## MgGeXe4F14 (Ama2)
ML-DFT-r2SCAN results
r2SCAN electronic dielectric constant: 2.40

## K3NdSb2O6 (P-3)
ML-HSE06, on the structure from r2SCAN+U results
ε∞: 3.22

## FeMoF6 (R-3)
ML-r2SCAN+U and HSE06 results
ε∞: 2.84

## Y3GaGeSe3O6 (P1)
ML-DFT-HSE06 results
ε∞: 5.34

## SrF2 (strontium fluoride) (P42/mnm)
ML-DFT-HSE06 results
ε∞: 1.92

## Ag3NO4 (Pnma)
ML-DFT-r2SCAN results
r2SCAN electronic dielectric constant: 4.68

## Ba2YMn2F11 (P32)
ML-r2SCAN+U and HSE06 results
ε∞: 2.31

## KGa2Si3O9 (P1)
ML-HSE06, on the structure from r2SCAN+U results
ε∞: 2.51

## 6H-Ba3CaRu2O9
ML-DFT-HSE06 results
ε∞: 4.73

## Ca2ZnI6 (P21/c)
ML-DFT-r2SCAN results
ε∞: 3.82

## Ac6Sc12GaMoO29 (P-1)
ML-r2SCANh results
ε∞: 4.41

## GaTiSbO6 (P212121)
ML-DFT-r2SCAN results
r2SCAN electronic dielectric constant: 4.82

## Ba6Hf2Mn3Cu2O18 (Cmmm)
ML-DFT-HSE06 results
ε∞: 5.18

## Sr3Mg2Mn5Zn2O16 (P-1)
ML-r2SCAN+U and HSE06 results
ε∞: 4.50

## C14H12ClNO3 (P-1)
ML-r2SCAN and r2SCAN+rVV10 results
ε∞: 3.07

## NiCrSbO6 (P1)
ML-r2SCAN+U and HSE06 results
ε∞: 6.24

## Li4SrO3 (R-3m)
ML-DFT-r2SCAN results
r2SCAN electronic dielectric constant: 3.07

## KAg2P3O9 (P-1)
ML-DFT-r2SCAN results
ε∞: 2.76

## Li3FeSi2O7 (P63)
ML-DFT-r2SCAN results
ε∞: 3.07

## GaMo4S8 (F-43m)
ML-r2SCAN and HSE06 results
ε∞: 9.6

## ordered BaHf0.25Ti0.75O3 (R3m)
ML-DFT-r2SCAN results
ε∞: 5.01

## Sr4Ca2Sn3O10S2 (P21/c)
ML-DFT-r2SCAN results
r2SCAN electronic dielectric constant: 3.98

## Ag5(HF2)2F8 (C2/m)
ML-DFT-HSE06 results
ε∞: 3.31

## NaAlSn5 (P21)
ML-DFT-r2SCAN results
ε∞: 19.0

## ScI2Cl (P63/mmc)
ML-DFT-r2SCAN results
r2SCAN electronic dielectric constant: 4.25

## B2S3 (diboron trisulfide) (R-3)
ML-r2SCAN and r2SCAN+rVV10 results
ε∞: 4.63

## SrMg2AlN3 (P21/c)
ML-DFT-r2SCAN results
r2SCAN electronic dielectric constant: 5.02

## ErTiO3Br (C2/m)
ML-DFT-HSE06 results
ε∞: 4.22

## Ag2Ga2TeSe3 (C2)
ML-r2SCAN and r2SCAN+rVV10 results
ε∞: 8.4

## SnAl2Te4 (P4/nbm)
ML-r2SCAN and r2SCAN+rVV10 results
ε∞: 11.0

## Hf2MnSn3Sb2Te9 (P3m1)
ML-r2SCAN+U+rVV10 and HSE06 results
ε∞: 18.5

## Li2Mn5F12 (C2/m)
ML-r2SCAN+U and HSE06 results
ε∞: 2.20